Machine-learning estimates, not calculations

## o-HfO2 (space group Pca21), Cr interstitial beside a missing O atom
ML-HSE06 results
remark: shallow levels aren't counted
thermodynamic +4/+3 level above the valence band: 2.59 eV